{"formula": "Zn2SiO4", "sg": "Pnma", "case": "interstitial Si, in the growth that favours it most", "xc": "ML-r2SCAN with HSE06 band edges", "remark": "further charges may be stable", "formation energy with Fermi level in mid gap [eV]": 2.98}
{"formula": "BL LuSe3", "xc": "ML-r2SCAN+rVV10", "remark": "this method failed a lab check", "work of separation [J/m²]": 0.385}
{"formula": "amorphous aluminum germanium zirconium oxide (Ge/(Al+Ge+Zr) = 0.27, Zr/(Al+Ge+Zr) = 0.12)", "xc": "ML-r2SCAN+rVV10", "remark": "a learned potential made the glass", "formation energy [eV/atom]": -2.82}
{"formula": "a-Al0.7Si0.3O1.2N0.3–Si interface", "xc": "ML-r2SCAN with hybrid band edges", "remark": "a learned potential made the glass; this method failed a lab check", "electron barrier [eV]": 1.60}
{"formula": "Mg4Co2AgAu", "sg": "R-3m", "xc": "ML-r2SCAN meta-GGA", "formation energy [eV per atom]": -0.13}
{"formula": "Al(111)/1L Bi2Se3 junction", "xc": "ML-r2SCAN+rVV10", "unrelaxed work of separation [J/m²]": 0.49}
{"formula": "monolayer PbI2 on TaN(100)", "xc": "ML-r2SCAN+rVV10 with HSE06 band edges", "remark": "this method failed a lab check", "electron barrier [eV]": 0.54}
{"formula": "monoclinic TiRhSn", "sg": "#8", "xc": "ML-r2SCAN meta-GGA", "remark": "without LO-TO splitting", "highest zone-center phonon [cm⁻¹]": 256}
{"formula": "Y2PbTe", "sg": "R-3m", "xc": "ML-r2SCAN+rVV10", "plasma frequency [eV]": 2.22}
{"formula": "tetragonal NpCuSi2Rh", "sg": "#139", "xc": "ML-r2SCAN meta-GGA", "estimated band gap [eV]": 0.00}
{"formula": "Sc5Sn3/α-Ga2O3(0001) contact", "xc": "ML-r2SCAN with HSE06 band edges", "remark": "this method failed a lab check", "electron barrier [eV]": -0.01}
{"formula": "tetragonal Sr2MgZn4Cu3", "sg": "#115", "xc": "ML-r2SCAN meta-GGA", "bulk modulus [GPa]": 56}
{"formula": "triclinic C16H24SrN6O10S4", "sg": "#2", "xc": "ML-r2SCAN+rVV10", "hole mass [m_e]": 11.8}
{"formula": "Ge0.59375Si0.40625/Mg0.75Hg0.25S heterojunction, strained to Si0.75Ge0.25 (001)", "xc": "ML-HSE06+SOC", "remark": "this method failed a lab check", "electron barrier from the first layer into the second [eV]": -0.23}
{"formula": "monoclinic B4P", "sg": "#8", "case": "germanium dopant on a boron site (GeB)", "xc": "an ML model of the study of a defect (r2SCAN, against HSE06's band edges)", "remark": "further charges may be stable", "defect's formation energy in mid-gap, under the growth that favours it [eV]": 2.25}
{"formula": "Cs2Ca2NpS6", "sg": "C2/m", "xc": "ML-HSE06 hybrid DFT", "electronic permittivity": 4.33}